Estimates for ideal, clean interfaces

- W(100) (Im-3m)/hexagonal TaSi2(0001): ML-predicted r²SCAN+rVV10 work of separation 5.18 J/m^2
- cubic Ir(100)/tetragonal MgSiAs2(001): ML-predicted r²SCAN+rVV10 (remark: this method failed a lab check: work of separation) work of separation 3.7 J/m^2
- hexagonal NbGe2(10-10)/trigonal SiO2(01-11): ML-predicted r²SCAN+rVV10 (remark: this method failed a lab check: work of separation) work of separation 1.63 J/m^2
- hexagonal Pt2B(0001)/orthorhombic SrZnO2(001): ML-predicted r²SCAN+rVV10 (remark: this method failed a lab check: work of separation) work of separation 1.69 J/m^2
- tetragonal BiOCl(001)/orthorhombic CaZrO3(001): ML-predicted r²SCAN+rVV10 work of separation 0.47 J/m^2
- cubic TaIr3(100)/cubic ScF3(110): ML-predicted r²SCAN+rVV10 (remark: this method failed a lab check: work of separation) work of separation 1.46 J/m^2
- tetragonal TaMoN(001)/tetragonal NbRu(111): ML-predicted r²SCAN+rVV10 work of separation 2.79 J/m^2
- Immm Ti3B4(001) on P63/mmc Ru(10-10): ML-predicted r²SCAN+rVV10 work of separation 4.77 J/m^2